Predictions of a model fitted to DFT for known or invented materials (not calculations)

Crystal, Symmetry, Case, Theory, Remark, Result
monolayer MoSSe (Se side down) on Y(0001), -, -, ML-r²SCAN+rVV10, -, unrelaxed work of separation 1.71 J/m²
BaCaO2, Pnma, lithium atom occupying a calcium lattice site (Li_Ca), ML-DD-RSH-CAM, further charges may be stable, transition level above valence band (+1/0) 1.21 eV
Ca2Ga2O5, Pnma, "neutral vacancy on the calcium sublattice (V_Ca), Ca-rich limit", ML-r²SCAN+U, -, defect formation energy 9.30 eV
Sr4MnTi3O12, Pc, -, ML-r²SCAN+U, -, shear modulus 111 GPa